Surrogate-model predictions

Pm-3m HoHg(100) on P63/mcm Zr5Si3(10-10) was studied in surrogate r²SCAN+rVV10, where its work of separation equals 3.02 J/m2.